Crystal & Functional & Specific mass [g/cm³] \\
\hline
amorphous Te-Ge-Sb (41 at.% Ge and 10 at.% Sb, balance Te) & an ML model of a learned potential & 5.57 \\
amorphous S-Se-As (35 at.% Se and 21 at.% As, balance S) & an ML model of a learned potential & 3.26 \\
amorphous gallium tantalum oxide (Ga$_{0.94}$Ta$_{0.06}$O$_{1.56}$) & an ML model of a learned potential & 4.56 \\
amorphous SiTaON (27 at.% Si, 7.2 at.% Ta, 54 at.% O and 11.9 at.% N) & an ML model of a learned potential & 3.50 \\
amorphous lanthanum silicon aluminum oxide (Al/(La+Si+Al) = 0.19, Si/(La+Si+Al) = 0.18) & an ML model of a learned potential & 5.15 \\
amorphous Se-Mg-Sb (24 at.% Mg and 10 at.% Sb, balance Se) & an ML model of a learned potential & 4.28 \\
amorphous As20Si8Se55Ga17 & an ML model of a learned potential & 4.18 \\
amorphous titanium scandium silicon oxide (Sc/(Ti+Sc+Si) = 0.26, Si/(Ti+Sc+Si) = 0.26) & an ML model of a learned potential & 3.58 \\
amorphous Ge-Sb-As-Te-Si (24 at.% Sb, 19 at.% As, 14 at.% Te and 7 at.% Si, balance Ge) & an ML model of a learned potential & 5.22 \\
amorphous SiYAlTiON (16.1 at.% Si, 13.3 at.% Y, 7.3 at.% Al, 3.6 at.% Ti, 38.2 at.% O and 21.5 at.% N) & an ML model of a learned potential & 3.81 \\
amorphous lanthanum aluminum silicon tantalum oxide (Al/(La+Al+Si+Ta) = 0.32, Si/(La+Al+Si+Ta) = 0.28, Ta/(La+Al+Si+Ta) = 0.06) & an ML model of a learned potential & 4.43 \\
amorphous S-Te-Ge-Si (14 at.% Te, 10 at.% Ge and 10 at.% Si, balance S) & an ML model of a learned potential & 2.66 \\
amorphous silicon yttrium aluminum oxide (Y/(Si+Y+Al) = 0.34, Al/(Si+Y+Al) = 0.12) & an ML model of a learned potential & 3.35 \\
amorphous lanthanum silicon tantalum oxide (Si/(La+Si+Ta) = 0.31, Ta/(La+Si+Ta) = 0.14) & an ML model of a learned potential & 5.55 \\
amorphous Pd56Y28La16 oxide & an ML model of a learned potential & 4.82 \\
amorphous SiAlTiON (30.8 at.% Si, 3.7 at.% Al, 2.6 at.% Ti, 44 at.% O and 18.9 at.% N) & an ML model of a learned potential & 2.60 \\